Surrogate-model predictions

Compound	Theory	Remark	Separation work [J m⁻²]
Ta(110) (Im-3m)/GaBO3(10-11) (R-3c)	ML-predicted r2SCAN+rVV10	this method failed a lab check: work of separation	2.4
Fm-3m ZrN(100) on P63/mmc AuSn(10-11)	ML-predicted r2SCAN+rVV10	-	1.6
NbN(10-11) (P-6m2)/HfW2(100) (Fd-3m)	ML-predicted r2SCAN+rVV10	-	4.4
BiTi8O7(010) (Cmmm)/Au(111) (Fm-3m)	ML-predicted r2SCAN+rVV10	-	1.9